Surrogate-model predictions for materials that may not exist.

We ran ML-r2SCAN on a film of Be on 4H-SiC(0001) and found that its interface energy is 2.07 J/m².
When Nb5Ag8Sn5Au [P3m1] is calculated with ML-r2SCAN, the plasma frequency is 2.17 eV.
When Im-3m Mo(100) on P2/c GdTaO4(001) is calculated with ML-r2SCAN+rVV10 with HSE06 band edges (remark: this method failed a lab check; 4f levels left out), the electron barrier is 1.45 eV.
When amorphous La62Pb38 oxide is calculated with ML-r2SCAN with HSE06's shift (remark: a learned potential made the glass; this method failed a lab check), the predicted Tauc gap is 2.82 eV.
When C5H4N4S [Ibam, no. 72] is calculated with ML-r2SCAN (remark: without LO-TO splitting), the highest zone-center phonon is 3323 cm⁻¹.
When TiN(001) in contact with ZrSiO4(101) is calculated with ML-r2SCAN+rVV10 with HSE06 band edges, the electron barrier is 2.11 eV.
We ran ML-r2SCAN+rVV10 on a-Si24.7Na17.2O58.1 (remark: a learned potential made the glass) and found that its density is 2.37 g/cm³.
We ran ML-HSE06 on Sn5V3O12F [P63/m, no. 176] and found that its predicted band gap is 3.18 eV.
When a (107)-oriented surface of BaAuSnGe2 [I4mm, no. 107] is calculated with ML-LDA, the work function is 3.84 eV.
We ran ML-r2SCAN+rVV10 on amorphous germanium-tellurium-selenium (5 at.% Ge, 78 at.% Te and 17 at.% Se) (remark: a learned potential made the glass) and found that its formation energy is 0.09 eV/atom.
We ran ML-r2SCAN with HSE06 band edges on a Br(Te) center in TeO2 [Fm-3m, no. 225] (remark: further charges may be stable) and found that its transition level above valence band (+1/0) is 1.56 eV.
When a-SiO2/a-HfO2 (oxide layer: 50% Pb + 50% Zr) is calculated with ML-r2SCAN (remark: a learned potential made the glass; this method failed a lab check; the HfO2 is largely crystalline), the threshold shift is -0.528 V.